Estimated by a model fitted to DFT

- ScPd3(110) on a MoO3(100) substrate: ML-predicted r²SCAN+rVV10 (remark: this method failed a lab check: work of separation) work of separation 2.2 J/m²
- Cr2AlC(10-10) on a Ti3InN(100) substrate: ML-predicted r²SCAN+rVV10 work of separation 2.75 J/m²
- Sm(0001) on an AuSn(10-11) substrate: ML-predicted r²SCAN+rVV10 work of separation 2.71 J/m²
- Sc(0001) on ZrO2-ended BaZrO3(001) (cubic perovskite structure): ML-predicted r²SCAN+rVV10 (remark: this method failed a lab check: a work of adhesion's change between two substrates) work of separation 1.83 J/m²
- ZnGa2Se4(100) on a cubic ZnS(110) substrate: ML-predicted r²SCAN+rVV10 work of separation 0.19 J/m²
- P63/mmc CaIn2P2(0001) on P-3m1 La2O3(01-11): ML-predicted r²SCAN+rVV10 work of separation 1.33 J/m²
- Ti(0001) on a HfN(110) substrate: ML-predicted r²SCAN+rVV10 (remark: this method has passed no lab check, and failed one on pairs that react) work of separation 4.56 J/m²
- R32 Ni3Se2(10-11) on Fm-3m Ar(100): ML-predicted r²SCAN+rVV10 (remark: this method failed a lab check: work of separation) work of separation 0.15 J/m²
- Ir2Si(010) on an Ag(111) substrate: ML-predicted r²SCAN+rVV10 work of separation 2.82 J/m²
- TiTc(100) on a Hf2S(0001) substrate: ML-predicted r²SCAN+rVV10 work of separation 5.57 J/m²
- In(101) on a BaGeF6(11-20) substrate: ML-predicted r²SCAN+rVV10 (remark: this method failed a lab check: work of separation) work of separation 0.3 J/m²
- Gd2BiO2(101) on a CaI2(0001) substrate: ML-predicted r²SCAN+rVV10 (remark: this method failed a lab check: work of separation) work of separation 0.22 J/m²